Compound & Functional & Remark & Young modulus [GPa] \\
\hline
amorphous Co–Nb–B (70 at.% Co, 3 at.% Nb and 27 at.% B) & ML-DFT-r2SCAN & a learned potential made the glass; the modulus is about 15% above a fully relaxed glass's & 198 \\